Surrogate-model predictions

Within ML-estimated r²SCAN+rVV10, the CoSn (20-21) [P6/mmm]/Cu (100) [Fm-3m] interface is found to have an ideal work of separation of 2.77 J/m^2.